Calculated results with some random noise added

{"compound": "anatase TiO2", "space_group": "I41/amd", "system": "Y on Ti's site next to interstitial H", "method": "approximate HSE06 hybrid DFT", "binding energy (positive if they attract) (Y_Ti(-1) + H_i(+1) → Y_Ti–H_i(0)) [eV]": 0.28}